Surrogate-model predictions

* rhombohedral LaAlO3, Zr on the Al sublattice paired with one Sr atom in place of a host Al atom at nearest-neighbour distance: estimated HSE06 neutral binding energy 4.82 eV
* Ga2O3 in C2/m, migration of interstitial Zn, β-phase, charge 0: surrogate r2SCAN rate-limiting migration barrier 0.46 eV
* ZB InP, B_In-In_P complex: ML-HSE06 complex binding energy with E_F at the valence band's top 1.03 eV
* monoclinic HfO2 in P21/c, substitutional Al on the Hf sublattice next to a N atom at an interstitial site: estimated HSE06 (remark: shallow levels aren't counted) thermodynamic +2/+1 level above the valence band 1.72 eV
* 4H-SiC, complex of boron replacing a carbon atom and palladium on the carbon site: ML-HSE06 (remark: shallow levels aren't counted) thermodynamic 0/-1 level above the valence band 1.75 eV
* zinc-blende GaAs, complex of Ge at a site normally held by Ga and the B-on-Ga substitution at nearest-neighbour separation: ML-estimated HSE06 stabilization energy of the pair in B_Ga(0) + Ge_Ga(+1) → B_Ga–Ge_Ga(+1) -0.03 eV
* SnO2, N interstitial [-1], rutile: ML-HSE06 migration barrier 1.7 eV
* α-Al2O3, Be occupying one Al site in the first coordination shell of Zr on the Al sublattice: ML-HSE06 (remark: shallow levels aren't counted) energy of the +1/0 transition above the valence band top 0.75 eV
* zinc-blende SiGe in F-43m, B on Ge's site next to In on Ge's site, an ordered alloy: surrogate HSE06 binding energy (Fermi level at the conduction band's bottom) -0.17 eV
* diamond cubic Si in Fd-3m, Se on Si's site next to interstitial vanadium (V, which isn't a vacancy): ML-estimated DFT-HSE06 binding energy (positive if they attract) (Fermi level at the conduction band's bottom) 1.23 eV
* InGaZnO4 in P2/m, complex of Fe replacing an In atom and Ti on the Ga site, an ordered alloy: ML-estimated HSE06 energy lowering upon pairing, Fe_In(-1) + Ti_Ga(+1) → Fe_In–Ti_Ga(0) 0.44 eV
* tetragonal SrTiO3, Mo on Sr's site next to interstitial Mn: surrogate HSE06 neutral-state association energy 1.06 eV
* α-BeO, Si on the Be site paired with a Fe interstitial: surrogate HSE06 (remark: shallow levels aren't counted) +4/+3 level relative to the VBM 2.43 eV
* Hf0.5Zr0.5O2 in hafnia's polar orthorhombic form, with Hf and Zr in alternate (001) planes, first-neighbour pair formed by the W-on-Zr substitution and a single S atom replacing O: ML-HSE06 binding energy of the -4 complex 1.17 eV
* monoclinic ZrO2 in P21/c, nearest-neighbor pair of a Cu_i interstitial and C at an O site: estimated HSE06 (remark: shallow levels aren't counted) position of the +2/0 level above the VBM 2.64 eV
* wurtzite ZnO, Cu_Zn-Ge_Zn pair: ML-estimated HSE06 charge-conserving binding energy for Cu_Zn(0) + Ge_Zn(+1) → Cu_Zn–Ge_Zn(+1) 0.62 eV